These calculated values have been blurred a little, so none is exact

We ran approximate HSE06 on the complex formed by a S-for-C substitution and a S-for-C substitution (S$_{C}$–S$_{C}$) in 4H-silicon carbide (remark: S_C–S_C(+4) may not be converged) and found that its E$_{b}$ for Fermi energy at mid-gap (positive means attraction) is -1.62 eV.